## orthorhombic BiVO4 (space group Cmce)
ML-HSE results
high-frequency dielectric constant: 4.89

## InAlAs (In content 50%)/InAsP (P content 12.5%) heterostructure on InP(001)
ML-HSE06 + SOC results
remark: this method failed a lab check
conduction band offset Ec(InAs0.875P0.125) − Ec(In0.5Al0.5As): -0.64 eV

## TlI (010)/Ag2BaSnS4 (001) heterointerface
ML-r2SCAN+rVV10 with HSE06 band edges results
valence band offset Ev(TlI) − Ev(Ag2BaSnS4): -0.52 eV

## Zr3W on amorphous ZrO2
ML-r²SCAN results
remark: a learned potential made the glass; this method failed a lab check
Φm,eff: 3.71 eV

## ZrRu2 on GaN(0001)
ML-r²SCAN results
interface energy: 0.52 J m⁻²

## Pb (110)/single-layer BiOBr
ML-r2SCAN+rVV10 with HSE06 band edges results
remark: this method failed a lab check
Schottky barrier Φn: -0.46 eV

## BAs (110)/ScAlN2 (010) [wurtzite (10-10)] heterointerface
ML-r2SCAN+rVV10 with HSE06 band edges results
valence band offset Ev(BAs) − Ev(ScAlN2): 2.27 eV

## amorphous As9Te25Se66
ML-r2SCAN+rVV10 results
remark: a learned potential made the glass
mass density (ρ): 4.74 g/cc

## monoclinic YAlGaPd2 (space group Cm)
ML-r²SCAN results
modulus of rigidity: 32.7 GPa

## KScW2O8 (space group P-1)
ML-r²SCAN results
effective mass (holes): 6.2 m₀

## K3IO5 (space group P4/nmm), neutral O vacancy, O-rich
ML-r²SCAN results
E_f: 0.88 eV

## monoclinic Fe4CuReP2O16 (space group P2_1/m)
ML-r²SCAN results
average electron effective mass: 4.4 m₀

## hexagonal Hf2BSb (space group P6_3/mmc)
ML-r²SCAN results
resistivity ρ at 300 K: 25.7 μΩ cm

## monoclinic Li9Mg6AlIn3Pd3(100) (space group P2_1/m)
ML-r²SCAN results
E_surf: 0.79 J m⁻²

## tetragonal RbK2Mg2F7 (space group I4/mmm)
ML-r²SCAN results
effective mass (holes): 8.2 m₀

## InAlAs2 (001)/TiZn2 interface
ML-r2SCAN with HSE06 band edges results
remark: this method failed a lab check
Schottky barrier Φn: 0.48 eV